About these data: all values are estimated by a machine-learned model of the named method and are neither calculated nor measured. Some random noise has been added.

Based on ML-estimated HSE06, the binding energy of the complex for neutral pair from neutral constituents (positive = bound) for the ruthenium-copper pair (Ru_i–Cu_i) in zinc blende GaAs is estimated at 0.85 eV.
The complex binding energy (isolated defects minus complex) for neutral pair from neutral constituents that ML-estimated HSE06 assigns to the bismuth-boron pair (Bi_La–B_i) in rhombohedral perovskite lanthanum aluminium oxide is 2.1 eV.
For the binding energy Eb (positive means attraction) for neutral defects of a vacancy of O next to interstitial Pd in rutile TiO2 (P42/mnm), ML-estimated HSE06 yields 1.9 eV.
Applied to a Ta interstitial paired with a vacancy on the Te sublattice in cubic CdTe, ML-estimated HSE06 gives the binding energy (positive if they attract) (between neutral defects) as 2.00 eV.
Entry for the vacancy-antimony pair (VAs–SbGa) in zinc-blende gallium arsenide (F-43m): ML-estimated HSE06 pair binding energy (positive means attraction) for neutral defects = 2.7 eV.
Method: ML-estimated HSE06; property: Eb for neutral pair from neutral constituents (positive = bound); structure: the bismuth-scandium pair (Bi_In–Sc_i) in CuAu-type InGaAs2 (ordered alloy structure); value: 0.5 eV.
Our ML-estimated HSE06 estimate of the binding energy (positive if they attract) (between neutral defects) for interstitial scandium complexed with interstitial chlorine in zincblende ZnSe is 3.2 eV.
The ML-estimated HSE06 value of the Eb for neutral defects (isolated defects minus complex) for a pair made of Sn-site Si and a vacant O site in α-tin(II) oxide (P4/nmm, No. 129) is about 0.43 eV.
If you need the binding energy of the complex for neutral pair from neutral constituents (isolated defects minus complex) for a complex of a missing Si atom and a Be atom occupying a Hf lattice site (v_Si–Be_Hf) in zircon-type hafnium(IV) silicate, ML-estimated HSE06 gives 2.8 eV.
Note on an interstitial iron atom next to nitrogen-site hydrogen in 2H-aluminum nitride: association energy for neutral pair from neutral constituents (energy cost of separating the pair) with ML-estimated HSE06 is 3.8 eV.
Evaluating the pairing energy (energy released on pairing) for neutral pair from neutral constituents for a defect pair of N replacing F and interstitial O in calcium difluoride (Fm-3m, #225) with ML-estimated HSE06 gives 4.99 eV.
For Li_{i}–F_{i} in fluorite CaF2, the association energy for neutral defects (energy released on pairing) expected from ML-estimated HSE06 is 6.0 eV.
